{"formula": "CdS(110) (F-43m)/GdAlO3(001) (Pnma) junction", "xc": "ML-r²SCAN+rVV10 with HSE06 band edges", "remark": "4f levels left out", "valence offset (film less substrate) [eV]": 1.35}
{"formula": "Li2AgPS4", "sg": "I-4, No. 82", "xc": "ML-DFT-HSE06", "estimated band gap [eV]": 3.47}
{"formula": "amorphous silicon hafnium aluminum oxynitride (Hf/(Si+Hf+Al) = 0.38, Al/(Si+Hf+Al) = 0.24, N/(N+O) = 0.45)", "xc": "ML-r²SCAN+rVV10", "remark": "a learned potential made the glass", "formation energy [eV/atom]": -2.38}
{"formula": "C12H24Br2N6S3Zn", "sg": "R3, No. 146", "xc": "ML-r²SCAN+rVV10", "mean electron effective mass [electron masses]": 5.3}